Formula; Symmetry; Method; Remark; log-log slope of magnetic moment versus volume
Ba2CrSbO6; P2_1/c; ML-r²SCAN+U; -; 0.2
MnSi(VO4)2; P2_1/m; ML-r²SCAN+U; -; 0.1
Ti4TaRe; P4/mmm; ML-r2SCAN; -; 2.9
Ba2CoMn3(PO4)6; P1; ML-r²SCAN+U; -; 0.1
Tm2CoNi; P4/mmm; ML-r2SCAN; 4f moments left out; 1.5
HfFeIrAl; F-43m; ML-r2SCAN; -; 7.9
MnCo3Ga4; P4/mmm; ML-r2SCAN; -; 1.8
Mn3CoAs2; P-4m2; ML-r2SCAN; -; 0.6
La5CoAg2; Pbam; ML-r2SCAN; -; 5.5
C3H3MnKO6; P2_13; ML-r²SCAN+U+rVV10; -; 0.0
Ba2BiCuO6; Fm-3m; ML-r²SCAN+U; -; 0.4
NbReAl6; P4/mmm; ML-r2SCAN; -; 2.5
Ti7CuNi3Ge28Rh21; P4/mmm; ML-r2SCAN; -; 4.1
LiYNiWO6; P21; ML-r²SCAN+U; -; 0.0
V12RhGa3; Pmmm; ML-r2SCAN; -; 9.2
Mn2NbC; Cmcm; ML-r2SCAN; -; 1.8
CsLiGdNbO5; P4/nmm; ML-r2SCAN; -; 0.0
Hf3NbIr3Ru12W3; R-3m; ML-r2SCAN; -; 7.4
FeAu6N; I422; ML-r2SCAN; -; 0.3
SnCr6Mo8; R-3; ML-r2SCAN; -; 4.4
C2H14CuF8N2O4Ru2; P-1; ML-r²SCAN+U+rVV10; -; 0.0
Co2Ni4P4Se2O21; P1; ML-r²SCAN+U; -; 0.0
V4SnTe8; F-43m; ML-r²SCAN+rVV10; -; 0.6
ScNi4Rh; F-43m; ML-r2SCAN; -; 1.4